Machine-learning estimates, not calculations

Pm-3m CsPbF3(100) on I4/mmm Ba4Sb2O(001) was studied in estimated r2SCAN+rVV10, where its separation work equals 0.61 J/m2.
tetragonal Mo<sub>2</sub>N (101) on monoclinic Co<sub>2</sub>Al<sub>9</sub> (001) was studied in estimated r2SCAN+rVV10, where its separation work equals 4.61 J/m2.
cubic NbC (100) on marcasite-type NiSb<sub>2</sub> (010) was studied in estimated r2SCAN+rVV10, where its separation work equals 1 J/m2.
orthorhombic Ag<sub>2</sub>SiO<sub>3</sub> (011) on cubic ScPdSb (110) was studied in estimated r2SCAN+rVV10, where its separation work equals 2.31 J/m2.
Within estimated r2SCAN+rVV10, cubic CaF<sub>2</sub> (111) on orthorhombic SrCaSi (100) is found to have a separation work of 0.48 J/m2.
I4/mmm Y2BiO2(101) on P-3m1 CaI2(0001) was studied in estimated r2SCAN+rVV10 (remark: this method failed a lab check: work of separation), where its separation work equals 0.27 J/m2.
cubic Cu<sub>3</sub>Au (110) on eulytine-type Bi<sub>4</sub>Ge<sub>3</sub>O<sub>12</sub> (110) was studied in estimated r2SCAN+rVV10 (remark: this method failed a lab check: work of separation), where its separation work equals 1.44 J/m2.
P42/nmc Nb4O5(100) on P6/mmm ScB2(10-11) was studied in estimated r2SCAN+rVV10, where its separation work equals 3.03 J/m2.
Pm-3m LuMg(110) on P21/m Ir4Si5(001) was studied in estimated r2SCAN+rVV10, where its separation work equals 3.55 J/m2.
orthorhombic IrGe (011) on monoclinic Cu<sub>6</sub>Sn<sub>5</sub> (001) was studied in estimated r2SCAN+rVV10, where its separation work equals 2.35 J/m2.
Within estimated r2SCAN+rVV10, Nb (110) on orthorhombic perovskite-structured YAlO<sub>3</sub> (001) (remark: this method failed a lab check: a work of adhesion's change between two substrates) is found to have an ideal work of separation (W<sub>sep</sub>) of 2.08 J/m2.
Within estimated r2SCAN+rVV10, tetragonal Ta<sub>4</sub>N<sub>5</sub> (001) on tetragonal Nb<sub>5</sub>Se<sub>4</sub> (100) is found to have a separation work of 0.83 J/m2.